Properties predicted by machine learning for known or invented materials

Formula  Symmetry  Method  Remark  Top optical phonon [cm⁻¹]
Mg7CdCu4Sn4Se16  P-1, No. 2  ML-r2SCANh  without LO-TO splitting  283
Na3Co(CO3)2Cl  Fd-3  ML-r2SCAN+U  without LO-TO splitting  1496
Ge2Mn3O8  Pmn2_1, No. 31  ML-r2SCAN+U  without LO-TO splitting  832
BaAl2O4  C2  ML-r2SCAN+rVV10  without LO-TO splitting  908